Estimated by a model fitted to DFT

Crystal & Functional & Work of separation [J/m²] \\
\hline
SrMoO₄(001) (I4₁/a)/Bi₂S₃(100) (Pnma) interface & surrogate r2SCAN+rVV10 & 0.33 \\